Approximate values from a learned model for known or invented materials:

ML-r2SCAN run on KMgF3 (Pm-3m) finished: B_0 = 78 GPa
ML-r2SCAN run on Co67Cr11B22 amorphous alloy (at.%) (remark: a learned potential made the glass) finished: density ρ = 8.03 g/cm3
ML-r2SCAN+rVV10 run on Ta8W (I4/mmm), (101) surface finished: surface formation energy = 3.18 J/m²
ML-r2SCAN run on cadmium scandium chromium sulfide CdScCrS4 (No. 146), at 300 K finished: phonon thermal conductivity of the isotopically pure crystal = 4.7 W/m·K